Approximate values from a learned model for known or invented materials (not first-principles results).

compound & symmetry & functional & result \\
\hline
Rh3RuTi4(110) surface & P4/mmm & an ML model of the study of adsorption in HSE06 (starting from r²SCAN's structures) & HSE06 adsorption energy of Cl -2.3 eV \\
GaMnLu(011) surface & Pnma & ML-DFT (r2SCAN) & adsorption energy E_ads of C at the r2SCAN level 1.6 eV \\